crystal & space group & system & theory & result \\
\hline
ZnAl$_2$ZrN$_4$ & Pc & calculated at 300 K & ML-r²SCAN & monoisotopic lattice thermal conductivity 25.4 W m-1 K-1 \\
Zn2O(O3) & Cmcm & - & ML-r²SCAN & ε$_∞$ (r2SCAN) 4.07 \\
Lu$_4$BePt & R3m & - & ML-r²SCAN & α$_V$/3 at 300 K 10.2 ×10⁻⁶ K⁻¹ \\
TaNb$_3$V$_4$C$_4$ & P2$_1$/m & - & ML-r²SCAN & incompressibility 243 GPa \\